## cubic cadmium iron oxide CdFe2O4 (Fd-3m, No. 227)
ML-r²SCAN+U and HSE06 results
real part of the refractive index: 2.20

## monoclinic neodymium silver sulfide NdAgS2 (P21/c, No. 14), Mn substitutional on Ag (Mn_{Ag}), Δμ at the growth limit of lowest defect ΔHf
ML-r²SCAN with HSE06 band edges results
remark: further charges may be stable
ΔEf(q = +1) with the Fermi energy at the VBM: -0.69 eV

## orthorhombic intermetallic SrGa2Sn4 (Cmmm, No. 65)
ML-r2SCAN results
ΔEf with SOC: -0.16 eV atom⁻¹

## cubic cadmium telluride CdTe (F-43m, No. 216), P substitutional on Te (P_{Te})
ML-r²SCAN+rVV10 with HSE06 band edges results
remark: further charges may be stable
(0/−1) defect level below the bottom of the conduction band: 1.42 eV